Estimated by a model fitted to DFT

| crystal | method | remark | result |
|---|---|---|---|
| hexagonal Zr(101̄0) on rhombohedral BaSiF₆(112̄0) | ML-r2SCAN+rVV10 | this method failed a lab check: work of separation | ideal work of separation (W_sep) 0.73 J m⁻² |
| orthorhombic FeAl₆(100) on cubic RbCaF₃(110) | ML-r2SCAN+rVV10 | this method failed a lab check: work of separation | ideal work of separation (W_sep) 1 J m⁻² |
| hcp Er(0001) on cubic LaRh₂(111) | ML-r2SCAN+rVV10 | - | ideal work of separation (W_sep) 2.93 J m⁻² |
| Fd-3m YNi2(111) on R-3c GaF3(0001) | ML-r2SCAN+rVV10 | this method failed a lab check: work of separation | ideal work of separation (W_sep) 4.08 J m⁻² |
| P63/mmc La(0001) on I4/mcm Zr2Ni(101) | ML-r2SCAN+rVV10 | - | ideal work of separation (W_sep) 2.47 J m⁻² |
| Cd(0001) on NbSi2(0001) (C40 structure) | ML-r2SCAN+rVV10 | this method has passed no lab check, and failed one on pairs that react | separation work 1.88 J m⁻² |
| tetragonal Pd₄S(001) on orthorhombic P₂O₅(100) | ML-r2SCAN+rVV10 | this method failed a lab check: work of separation | ideal work of separation (W_sep) 0.51 J m⁻² |
| Fm-3m NiSi2(111) on F-43m BAs(110) | ML-r2SCAN+rVV10 | this method failed a lab check: work of separation | ideal work of separation (W_sep) 1.72 J m⁻² |
| Na(110)/RhSi(001) (FeSi type) stack | ML-r2SCAN+rVV10 | this method has passed no lab check, and failed one on pairs that react | separation work 1.46 J m⁻² |
| fcc Cu(100) on orthorhombic Ni₂Ge(001) | ML-r2SCAN+rVV10 | - | ideal work of separation (W_sep) 3.7 J m⁻² |
| hexagonal Tm(0001) on body-centered tetragonal In(101) | ML-r2SCAN+rVV10 | - | ideal work of separation (W_sep) 2.4 J m⁻² |
| Sr(111)/ThO₂(110) (fluorite type) stack | ML-r2SCAN+rVV10 | this method failed a lab check: a work of adhesion's change between two substrates | separation work 0.9 J m⁻² |
| trigonal MgBr₂(0001) on orthorhombic Ca₃VN₃(010) | ML-r2SCAN+rVV10 | - | ideal work of separation (W_sep) 0.37 J m⁻² |
| R-3m HgIn(11-20) on I4/mmm OsAl2(001) | ML-r2SCAN+rVV10 | this method failed a lab check: work of separation | ideal work of separation (W_sep) 1.64 J m⁻² |
| antiperovskite Ti₃AlN(110) on cubic ZrRu(110) | ML-r2SCAN+rVV10 | - | ideal work of separation (W_sep) 4.19 J m⁻² |
| cubic SrTl(110) on tetragonal TaTe₄(100) | ML-r2SCAN+rVV10 | - | ideal work of separation (W_sep) 1.05 J m⁻² |